orthorhombic GaSr4SbO8 [Cmmm, #65], neutral Sr monovacancy (VSr), Sr-rich by ML-r²SCAN -> defect formation enthalpy ΔHf 8.8 eV